Neural-network predictions for possibly hypothetical materials.

When a Se substitutional on Sn in SrCaSn (space group Pnma, #62) is calculated with ML-HSE06 hybrid DFT (remark: further charges may be stable), the charge-state transition level (1+/0) referenced to the VBM is 0.7 eV. We ran ML-r2SCAN meta-GGA on a (310) slab of ScRhPtAl (space group F$\bar{4}$3m, #216) and found that its surface energy is 1.6 J/m². We ran ML-HSE06 hybrid DFT on Sc2AgPtSnSb (space group I212121) and found that its predicted bandgap energy is 0.6 eV. When the amorphous HfO$_2$–RuRh interface is calculated with ML-r2SCAN meta-GGA (remark: a learned potential made the glass; this method failed a lab check), the effective workfunction Φ$_{eff}$ is 4.5 eV. When a F substitutional on S in NaSmS$_2$ (space group R$\bar{3}$m, #166) is calculated with an ML model of the study of a defect (r2SCAN+rVV10, against HSE06's band edges) (remark: further charges may be stable), the ΔH$_f$ of the defect at E$_F$ = E$_{VBM}$ + E$_g$/2 in its most favorable growth limit is -0.3 eV. We ran ML-HSE06 hybrid DFT on Zr on Y's site in Y3ONS2 (space group C2/m) (remark: further charges may be stable) and found that its charge-state transition level (1+/0) referenced to the VBM is 3.1 eV. We ran ML-r2SCAN meta-GGA on BaIr$_{13}$ (space group Fm$\bar{3}$c, #226) and found that its predicted bandgap energy is 0.0 eV. We ran ML-r2SCAN meta-GGA on Na$_2$Cu(SO$_4$)I$_2$ (space group Pnma, #62) (remark: without LO-TO splitting) and found that its highest Γ-point phonon frequency is 1246 1/cm.